A fitted model's guesses for real and hypothetical materials.

Q: What does ML-r²SCAN+rVV10 give for Br3H5ScSi5 [P21/m]?
A: The hole mass is 1.66 m_e.

Q: What does ML-r2SCAN give for Cd16PdTe16 [C2]?
A: The electronic permittivity by r2SCAN is 8.6.

Task: estimate the ML-r²SCAN with hybrid band edges result for the GaSb/amorphous Nd2Ti2O7 interface (remark: a learned potential made the glass; this method failed a lab check; 4f levels left out).
Answer: electron barrier 1.67 eV

Q: What does ML-r2SCAN give for Y24.1Ta11.3O64.5 glass (remark: a learned potential made the glass)?
A: The static dielectric constant is 19.6.

Task: estimate the ML model of a dielectric-dependent hybrid with spin–orbit coupling result for the interface of Ba0.5Sr0.5ZrO3 with KTa0.5Nb0.5O3 on a (001) CaSnO3 substrate (remark: this method failed a lab check).
Answer: electron barrier from the first layer into the second -1.91 eV

Q: What does an ML model of the study of a defect (r²SCAN, against HSE06's band edges) give for V on Pd's site in Tl2PdAs4Se8 [P-1] (remark: further charges may be stable)?
A: The defect's formation energy in mid-gap, under the growth that favours it is 1.07 eV.

Task: estimate the ML-r2SCAN result for amorphous Sr63Si32Al5 oxide (remark: a learned potential made the glass).
Answer: predicted gap with tail states 3.87 eV

Task: estimate the ML-r2SCAN result for the (310) surface of CsMgMnBi2 [I-4m2].
Answer: work function 3.39 eV

Q: What does ML-r²SCAN+rVV10 give for two-layer AgS (remark: this method failed a lab check)?
A: The work of separation is 0.379 J/m².

Q: What does ML-r²SCAN+rVV10 with HSE06 band edges give for Mo (110) deposited on wolframite-type InTaO4 (010)?
A: The electron barrier is 1.18 eV.

Q: What does ML-r²SCAN+rVV10 with HSE06 band edges give for the Ru (11-20)/ML HfS2 junction (remark: this method failed a lab check)?
A: The electron barrier is 0.63 eV.

Task: estimate the ML-r²SCAN+rVV10 result for Pb (111) deposited on α-MoB-type MoB (112) (remark: this method failed a lab check).
Answer: work of separation 1.68 J/m²